Surrogate-model predictions

{"formula": "monoclinic HfO2", "sg": "P21/c", "case": "Fe on Hf's site next to Re on Hf's site", "xc": "estimated HSE06", "binding energy (positive if they attract) (between neutral defects) [eV]": 2.97}